{"compound": "monoclinic MgSiAsP", "space_group": "No. 9", "system": "P monovacancy (VP)", "method": "ML-r²SCAN with HSE06 band edges", "remark": "further charges may be stable", "charge-state transition level (+/0) referenced to the VBM [eV]": 0.92}